Learned estimates of DFT results for real and hypothetical materials

Crystal, Space group, Case, Functional, Remark, Result
α-Bi2Ti4O11, -, "substitutional nitrogen impurity at the oxygen site, in the growth environment that most promotes this defect", ML-r2SCAN with HSE06 band edges, further charges may be stable, formation energy ΔE_f with the Fermi level at the center of the bandgap 2.83 eV
"interface of Ba0.5Pb0.5ZrO3 with Ba0.5Sr0.5Hf0.75Sn0.25O3, strained to KNbO3 (001)", -, -, an ML model of a dielectric-dependent hybrid with spin–orbit coupling, this method failed a lab check, valence-band offset (Ba0.5Pb0.5ZrO3 minus Ba0.5Sr0.5Hf0.75Sn0.25O3) 1.19 eV
Mg(10-11) on Ca2Si(001), -, -, ML-r2SCAN+rVV10, this method failed a lab check, work per unit area to separate the interface into two free surfaces 1.11 J/m²
Sc3N2, Immm, -, ML-DFT-r2SCAN, -, bulk modulus 148 GPa
Sc6CoRu2, C2/m, -, "ML-r2SCAN, from the Fermi surface", -, mean free-carrier plasma frequency ω_pl 2.45 eV
Ba3YIrO6, R-3c, -, ML-DFT-r2SCAN, -, electronic dielectric constant 4.74
Pr3Zr2O7Cl3, P21, -, ML-DFT-r2SCAN, -, valence-band hole effective mass 4.2 m_e
PbSe2O5, C2/c, -, ML-DFT-r2SCAN, -, optical dielectric constant calculated with r2SCAN 4.07